Values estimated by a neural network (not simulated directly)

Calculations on the YNi$_{2}$(111)/samarium oxysulfide (0001) interface with ML-r2SCAN+rVV10 with HSE06 band edges (remark: this method failed a lab check; 4f levels left out) yield an n-type SBH of 0.77 eV. Calculations on a-SiCaZrO$_{x}$N$_{y}$ (Si:Ca:Zr = 67:22:11, O:N = 77:23) with ML-r2SCAN+rVV10 (remark: a learned potential made the glass) yield an E$_{form}$ of -2.68 eV atom⁻¹. With ML-DFT (r2SCAN), we obtain for the potassium rubidium bismuth oxide K$_{3}$Rb$_{3}$Bi$_{2}$O$_{6}$ (P2/m) (remark: without LO-TO splitting) a top zone-centre optical mode of 618 cm^-1. Calculations on YScNi$_{4}$ intermetallic (F$\bar{4}$3m) with ML-DFT (r2SCAN) (remark: without LO-TO splitting) yield a top zone-centre optical mode of 292 cm^-1. Calculations on Co migration by the vacancy mechanism in MgCo6Ge6 (P6/mmm) (path: the easiest) with ML-r2SCAN on a learned potential's paths yield a migration barrier of 1.54 eV. Calculations on bismuth metasilicate (I4mm) with ML-DFT (r2SCAN) yield an average linear thermal expansivity at T = 300 K of 8.7 ppm/°C. With ML-DFT (r2SCAN), we obtain for Ca3ZnSi2Sn2O6 (Pnma) a κ$_{L}$ (avg., isotopically pure, 300 K, r2SCAN-BTE) of 2.01 W/(m·K). With ML-hybrid DFT (HSE06), we obtain for Al16Fe3Ni3Ru6 (P63/mmc) an estimated energy gap of 0.00 eV. Calculations on a-Si$_{0.25}$Sb$_{0.41}$S$_{0.34}$ with ML-r2SCAN+D3 (remark: a learned potential made the glass) yield an E$_{form}$ of -0.22 eV atom⁻¹. With ML-DFT (r2SCAN), we obtain for paired Sc-on-Ge and Ge-on-Sc antisites in cubic pyrochlore scandium pyrogermanate (charge: 0) an antisite pair formation energy (nearby sites) of 3.06 eV. Calculations on Pnma GdAlO3(100) on I4/mmm SrO2(001), fit 2 with ML-r2SCAN+rVV10 with HSE06 band edges (remark: 4f levels left out) yield a valence band offset ΔE$_{v}$ (positive if lower in SrO$_{2}$) of -0.85 eV. Calculations on F$_{\mathrm{O}}$ in LaZnAsO (P4/nmm) with ML-r2SCAN with HSE06 band edges (remark: further charges may be stable) yield an E(-/0) - E$_{VBM}$ of 1.60 eV. Calculations on a-Ge$_{0.11}$Sb$_{0.11}$S$_{0.78}$ with ML-DFT (r2SCAN) (remark: a learned potential made the glass) yield a low-frequency dielectric constant of 8.0. Calculations on HfIn intermetallic (C2/m) with ML-DFT (r2SCAN) yield a plasma energy ħω_p of 3.99 eV. Calculations on AlGaSb$_{2}$(110) with a TaNi$_{2}$ overlayer with ML-r2SCAN with HSE06 band edges (remark: this method failed a lab check) yield an n-type SBH of 0.39 eV. Calculations on C10H12Br4CoAs2 (P-1) with ML-r2SCAN+rVV10 yield an average electron effective mass of 14.1 mₑ. With ML-DFT (r2SCAN), we obtain for a (001)-oriented surface of TiNi$_{2}$Au intermetallic (Cmmm) an E$_{vac}$ − E$_{F}$ of 4.73 eV. Calculations on Au in dilute solid solution in aluminum (P6$_{3}$/mmc) with ML-DFT (r2SCAN) yield a solution energy referenced to the solute's elemental chemical potential of -0.35 eV. With ML-DFT (r2SCAN), we obtain for the sodium indium sulfide NaInS$_{2}$ (P$\bar{6}$) a low-frequency dielectric constant of 14.4. Calculations on the junction between lanthanum gallate and silver tantalate on a (001) PrScO$_{3}$ substrate with an ML model of a dielectric-dependent hybrid with spin–orbit coupling (remark: this method failed a lab check) yield a conduction band offset ΔE$_{c}$ (positive if lower in LaGaO$_{3}$) of -1.54 eV. With ML-hybrid DFT (HSE06), we obtain for Bi(NO3)3 (P21/c) an estimated energy gap of 4.92 eV. Calculations on the interface between Ni$_{3}$Nb and amorphous zirconia, with 2 O/nm² at the interface with ML-DFT (r2SCAN) (remark: a learned potential made the glass) yield a work of adhesion W$_{ad}$ for rigid separation of 3.16 J/m2. Calculations on the calcium titanium vanadium oxide Ca$_{3}$Ti$_{2}$VO$_{9}$ (Pcca) with ML-r2SCAN+U yield a compression modulus of 182 GPa. Calculations on a neutral Gd vacancy in Gd2GaS (I41/amd) (Gd-rich) with ML-r2SCAN+rVV10 yield an energy of formation of 3.40 eV.